All values below are estimates from a machine-learned model of what the named method would give, not calculations or measurements. Some random noise has been added.

Estimated relaxed work of separation for Cr(110) on Ta2C(01-11) (anti-CdI2 structure) with 9.2e14 atoms/cm² of Mg trapped beneath the film (remark: this method has passed no lab check, and failed one on pairs that react) (ML-predicted r2SCAN+rVV10): 2.2 J/m2.
In ML-predicted r2SCAN+rVV10, the relaxed separation energy per unit area associated with Ag(111) on OsB2(210) (ruthenium diboride structure) with 1.4e15 B atoms per square centimetre between them (remark: this method has passed no lab check, and failed one on pairs that react) is 1.56 J/m².
In ML-predicted HSE06, the binding energy (cost of moving the two defects far apart, all species neutral) associated with the first-neighbour pair formed by one Cu atom in an interstitial position and Pd at a site normally held by Si in SiGe (F-43m) is 1.55 eV.
In ML-predicted r2SCAN, the minimum segregation energy (interface minus semiconductor interior, at the most favourable site) associated with interstitial Ni at an interface site in the TiOs (relaxed from COD 1537945)/Si(111) stack (remark: an idealized interface) is -2.16 eV.
The interface segregation energy (referenced to the dopant inside the semiconductor, negative if the best interface site attracts it) that ML-predicted r2SCAN assigns to an interstitial Al atom at the boundary between Ge(001) and a film of Hf3Rh5 (remark: an idealized interface) is -2.57 eV.
Evaluating the pair binding energy for Sn at a site normally held by Ti paired with an empty Ti lattice site at nearest-neighbour distance in tetragonal SrTiO3 (remark: all defects neutral) with ML-predicted HSE06 gives -0.5 eV.
